A fitted model's guesses for possibly hypothetical materials (not first-principles results):

YGe(001) [Cmcm]/SiO₂(10-10) [P3₂21] interface
functional: ML-r2SCAN+rVV10 with HSE06 band edges
remark: this method failed a lab check
n-type barrier height: 2.96 eV

monolayer HfSe2 on ZrSiS
functional: ML-r2SCAN+rVV10
ideal work of separation (unrelaxed): 0.27 J/m²

Co7Zn6Ge2 (space group Fd-3m), (110) surface
functional: an ML model of the study of adsorption in HSE06 (starting from r2SCAN's structures)
HCOO adsorption energy (HSE06): -1.88 eV

InSb(110) [F-43m]/AuSn₄(001) [Ccce] interface
functional: ML-r2SCAN+rVV10
remark: this method failed a lab check
work of separation: 0.78 J/m²

N₁₈F₁₆ (space group P-1)
functional: ML-r2SCAN+rVV10
bulk modulus B0: 10.6 GPa

RhNiGe (space group P4/nmm), migration of the nickel vacancy, path: the easiest
functional: ML-r2SCAN on a learned potential's paths
migration barrier: 1.35 eV

bilayer of PdNiS₄
functional: ML-r2SCAN+rVV10
remark: this method failed a lab check
work of separation: 0.503 J/m²

(210)-oriented Zr₂Hf₄Pr₆O₂₁ surface (space group I-4)
functional: ML-DFT (r2SCAN)
remark: 4f levels left out
IP: 5.89 eV

NiCa₂As₂S₈ (space group P-1), evaluated at temperature T = 300 K
functional: ML-r2SCAN+U
monoisotopic lattice thermal conductivity: 0.89 W/mK

Ga₆Al₄Y₃La₁₆ (space group R-3m)
functional: ML-DFT (r2SCAN)
modulus of rigidity (G): 24.0 GPa

Ag2BeSiS4 (space group I-4), Ga on Be's site, in the growth that favours it most
functional: ML-r2SCAN with HSE06 band edges
remark: further charges may be stable
formation energy for EF in the middle of the band gap: 0.66 eV

AgBr(100) [Fm-3m]/TaBO₄(110) [I4₁/amd] heterointerface
functional: ML-r2SCAN+rVV10 with HSE06 band edges
ΔEv (AgBr relative to TaBO₄): 3.34 eV

Cu with Se in solid solution (650 K)
functional: ML-DFT (r2SCAN)
ΔG_seg at grain boundaries: -0.81 eV

RhAl₄Fe (space group C2/m)
functional: ML-DFT (r2SCAN)
bulk modulus B0: 143 GPa

HfCa2As2Te2 (space group R-3m)
functional: ML-r2SCAN, from the Fermi surface
average plasma frequency: 2.07 eV

GaScSiO₅ (space group Pmna)
functional: ML-hybrid DFT (HSE06)
predicted band gap: 5.89 eV